ML estimates for possibly hypothetical materials (not calculations):

| crystal | space group | case | functional | remark | result |
|---|---|---|---|---|---|
| Al₆CaCo₂Fe₁₂V₉ | P1̄ | - | ML-r²SCAN | - | formation energy per atom -0.15 eV atom⁻¹ |
| Ge₂MgO₅ | P1̄ | point defect Ru_Mg | ML-r2SCAN with HSE06 band edges | further charges may be stable | (+/0) thermodynamic transition level above the valence band edge 3.23 eV |
| germanium-tellurium-sulfur glass (39 at.% Ge, 10 at.% Te and 51 at.% S) | - | - | ML-r2SCAN+rVV10 | a learned potential made the glass | mass density 3.52 g cm⁻³ |
| KMnP | P6₃/mmc | - | ML-r²SCAN | - | CBM effective mass 1.25 m₀ |